Within ML-r2SCAN, Al5MnRh in P4/mmm is found to have an imaginary part of the interband dielectric function at 1.25 eV of 26.
Ba (110) on a Co-terminated FeSi-type CoSi (111) substrate was studied in ML-r2SCAN+rVV10 (remark: this method failed a lab check), where its work of adhesion Wad (at most 2γ_metal) equals 0.8 J/m2.